A fitted model's guesses for materials that may not exist (not calculations):

According to ML-r2SCAN, La6Sc4Te4As2S5 in C2/m has an Im ε_inter at ħω = 0.75 eV of 19.2.
According to ML-r2SCAN, HfCr4Pt in F-43m has a Young modulus of 208 GPa.
According to ML-r2SCAN, Ca2Ga2GeO7 in Pmc21 (at a temperature of 300 K) has a lattice thermal conductivity κL of 1.93 W/mK.
According to ML-r2SCAN, Cu6VSn in P-6m2 has an Im ε_inter at ħω = 1.5 eV of 32.8.